A fitted model's guesses for known or invented materials

* SrMn4S8 (R-3m), (01-12) surface: ML-r2SCAN+rVV10 specific surface energy 0.4 J/m²
* BeNiSb2 (P-3m1, no. 164), (10-10)-oriented surface: ML-r²SCAN specific surface energy 0.7 J/m²
* Ag9Al16Au4H3 (R-3m, no. 166), (10-10)-oriented surface: ML-r²SCAN specific surface energy 0.9 J/m²
* Be4IrPt (Cm, no. 8), (1 1 0)-oriented surface: ML-PBEsol specific surface energy 2.2 J/m²
* Au3BaCaHf2PtTl2 (Pm, no. 6), (2 0 -1)-oriented surface: ML-PBEsol specific surface energy 0.9 J/m²
* FPd2Y (P4/m, no. 83), (1 2 1)-oriented surface: ML-r²SCAN specific surface energy 1.0 J/m²
* N2Ta2Zr (R-3m, no. 166), (10-14)-oriented surface: ML-r²SCAN specific surface energy 1.9 J/m²
* Al9Ni2Sr2Y2 (C2/m, no. 12), (0 0 1)-oriented surface: ML-r2SCAN+D4 specific surface energy 1.0 J/m²
* B4HLiOs3Si (P3m1, no. 156), (0001)-oriented surface: ML-r²SCAN specific surface energy 1.0 J/m²
* Nb2O5 (Cmcm), (041) surface: ML-r²SCAN specific surface energy 0.6 J/m²
* AuGeSe3 (P4/nmm), (107) surface: ML-r2SCAN+rVV10 specific surface energy 0.2 J/m²
* K6MgCd8Al8P16 (P1), (001) surface: ML-r²SCAN specific surface energy 0.5 J/m²
* Al4OSn3 (Cmmm, no. 65), (0 4 1)-oriented surface: ML-r²SCAN specific surface energy 0.4 J/m²
* CGa2V4 (Fd-3m, no. 227), (2 1 1)-oriented surface: ML-r²SCAN specific surface energy 2.4 J/m²
* CGa4N3Ti8 (P-3m1, no. 164), (0001)-oriented surface: ML-r²SCAN specific surface energy 2.3 J/m²
* Lu2Cu2Sn (P4/mbm), (201) surface: ML-r²SCAN specific surface energy 1.3 J/m²